Estimates, from a fitted model

# ML-estimated band gap [electron-volts]; ML-estimated formation enthalpy [eV/at.]; ML-estimated thermal conductivity [W/mK]; ML-estimated shear modulus μ [GPa]; ML-estimated average atomic volume [Å³ per atom]
Y3Ti2S8F is 1.02 -2.12 1.07 37.1 19.56
Er2W4O11 is 0.89 -2.63 4.02 75 12.18
Sr3Ta6Ge4O23 is 3.70 -2.78 1.86 64 13.52
Zn3SrO4 is 3.39 -2.09 3.53 45.8 12.96
Sr0.75Zn0.25Cl2 is 6.58 -2.52 0.90 14.2 26.2
EuAl3(BS3)4 [C2] is 2.12 -1.06 2.18 21.8 19.45
LaMgPO is 2.11 -2.34 4.05 49.9 19.16
Cs2CdGeSe4 is 2.48 -0.98 0.58 8.8 34.0
PbSe0.25S0.75 is 0.34 -0.50 1.52 28.7 26.8
BaTi0.96Hf0.04N2 is 1.61 -1.49 4.53 49.0 16.19
Dy(GaS2)3 is 2.77 -1.29 1.20 26.5 21.5
Br6Cl6PtRb3Tl3 is 1.94 -1.19 0.343 6.1 32.5
Cu2PdO4 is 1.02 -0.61 5.2 41.5 10.91
BaAg2Sn0.9Ge0.1S4 is 1.81 -0.89 0.55 16.1 24.7
TmMnPO6 is 2.28 -2.83 3.26 69 11.35
CaVS3 [Pnma] is 0.68 -1.50 1.02 32.8 19.26
CdCu2O4 is 1.40 -0.82 3.89 44.9 11.11
Fe2Cd0.95Mg0.05Se4 [Fd-3m] is 0.56 -0.48 2.58 15.8 23.2
Ba0.82Ni0.18C5ClO5 is 3.33 -1.09 2.26 9.5 17.00
CaPdPt2O6 is 1.25 -1.26 8.0 67 11.62
Y6PtBr10 is 0.93 -1.87 0.73 13.2 30.5
Cs3CeMn3Te4S2 is 1.47 -1.25 0.66 11.7 34.6
Ga0.37Te2Al0.63Cu [I-42d] is 1.63 -0.42 3.89 24.6 26.9
RbCd(EuS2)3 is 1.83 -1.81 1.42 22.3 25.2